monolayer antimonene on Ru(11-20); ML-r2SCAN+rVV10; W$_{ad}$ (unrelaxed) 4.67 J/m2
monolayer PtTe$_{2}$ on a Ru(10$\bar{1}$1) electrode; ML-r2SCAN+rVV10; W$_{ad}$ (unrelaxed) 2.10 J/m2
monolayer SnS on a Cr(100) electrode; ML-r2SCAN+rVV10; W$_{ad}$ (unrelaxed) 4.76 J/m2
monolayer PdSe$_{2}$ on an Al(111) electrode; ML-r2SCAN+rVV10; W$_{ad}$ (unrelaxed) 2.28 J/m2
monolayer WSSe (Se side down) on NiTe2; ML-r2SCAN+rVV10; W$_{ad}$ (unrelaxed) 0.30 J/m2
monolayer SnSe$_{2}$ on an Ag(111) electrode; ML-r2SCAN+rVV10; W$_{ad}$ (unrelaxed) 1.04 J/m2
monolayer PdS$_{2}$ on a TaN(100) electrode; ML-r2SCAN+rVV10; W$_{ad}$ (unrelaxed) 3.94 J/m2
monolayer HfS$_{2}$ on a Mg(10$\bar{1}$0) electrode; ML-r2SCAN+rVV10; W$_{ad}$ (unrelaxed) 0.83 J/m2
monolayer WS$_{2}$ on a CoSi$_{2}$(111) electrode; ML-r2SCAN+rVV10; W$_{ad}$ (unrelaxed) 0.36 J/m2
monolayer Bi$_{2}$Te$_{3}$ on an In(001) electrode; ML-r2SCAN+rVV10; W$_{ad}$ (unrelaxed) 0.42 J/m2
monolayer PbI$_{2}$ on a Zn(10$\bar{1}$0) electrode; ML-r2SCAN+rVV10; W$_{ad}$ (unrelaxed) 0.25 J/m2
monolayer TiS3 on Pd(111); ML-r2SCAN+rVV10; W$_{ad}$ (unrelaxed) 1.71 J/m2